Rough figures, taken from calculations and perturbed at random

Calculations on Zr on Hf's site next to a vacancy of Hf in HfO2 in Pca21 with approximate HSE06 (remark: Zr_Hf–v_Hf(-4) may not be converged; Zr_Hf–v_Hf can rearrange into a lower defect; v_Hf(-4) may not be converged; v_Hf can rearrange into a lower defect) yield a complex binding energy (positive = bound) for Zr_{Hf}[0] + V_{Hf}[-4] → (Zr_{Hf}-V_{Hf})[-4] of -0.46 eV.
Calculations on Si on Ga's site next to interstitial H in beta-Ga2O3 in C2/m with approximate HSE06 yield a complex binding energy (positive = bound) for neutral defects of -0.11 eV.
Calculations on substitutional C complexed with substitutional Sb in diamond cubic Si with approximate HSE06 yield a (0/+1) donor level above the valence band of 0.91 eV.
Calculations on Be replacing Al complexed with Sc replacing Al in wurtzite AlN with approximate HSE06 yield a (0/+1) donor level above the valence band of 0.87 eV.
Calculations on S replacing P complexed with S replacing P in zinc-blende GaP in F-43m with approximate HSE06 (remark: the host may rearrange around S_P–S_P(0)) yield a complex binding energy (positive = bound) for Fermi level at the conduction band minimum of 0.76 eV.
With approximate HSE06, we obtain for Be replacing Ga complexed with Fe replacing Ga in wurtzite GaN a (-2/-1) double acceptor level above the valence band of 2.93 eV.
Calculations on P replacing Si complexed with a missing Si atom in hafnon (HfSiO4) with approximate HSE06 (remark: P_Si–v_Si(-3) may not be converged; P_Si–v_Si can rearrange into a lower defect; v_Si(-4) may not be converged; v_Si can rearrange into a lower defect) yield a complex binding energy (positive = bound) for Fermi level in the middle of the gap of 1.01 eV.
With approximate HSE06, we obtain for F_{i} diffusion in zinc-blende AlAs (-1 charge state) a 3D migration barrier of 1.36 eV.